Output of a DFT surrogate for known or invented materials (not first-principles results)

| Formula | Symmetry | Theory | Remark | Estimated bandgap [eV] |
|---|---|---|---|---|
| SrMg2Sn9Br24 | R3m | ML-HSE06 | - | 3.10 |
| Pr4MgTe3WO18 | P2 | ML-HSE06 | 4f levels left out | 2.91 |
| CrCo3Ni12 | P4/mmm | ML-HSE06 | - | 0.00 |
| hexagonal BP (boron monophosphide) | P6<sub>3</sub>mc, #186 | ML-HSEsol | - | 1.71 |
| orthorhombic CuRb<sub>2</sub>Te<sub>4</sub>V | Fddd, #70 | ML-G0W0 with spin-orbit coupling | - | 1.32 |
| tetragonal Ba<sub>4</sub>O<sub>12</sub>Ta<sub>2</sub>TiZn | I4<sub>1</sub>/amd, #141 | ML-HSE06 | - | 3.86 |
| Ca2PrHfCr2F9 | P1 | ML-HSE06 | 4f levels left out | 2.26 |
| monoclinic AuGe<sub>2</sub>In<sub>48</sub>Si<sub>21</sub> | C2, #5 | ML-HSE06 | - | 0.00 |
| tetragonal AuBe<sub>2</sub>GeP<sub>4</sub> | I-4, #82 | ML-HSE06 | - | 0.00 |
| orthorhombic As<sub>5</sub>Ge<sub>5</sub>Mn<sub>7</sub>STe<sub>3</sub> | Cmcm, #63 | ML-HSE06 | - | 0.08 |
| orthorhombic FeO<sub>8</sub>Ra<sub>4</sub>Ru | Cmmm, #65 | ML-HSE06 | - | 2.21 |
| orthorhombic GePb<sub>3</sub>Se<sub>4</sub> | Pmn2<sub>1</sub>, #31 | ML-HSE06 | - | 1.16 |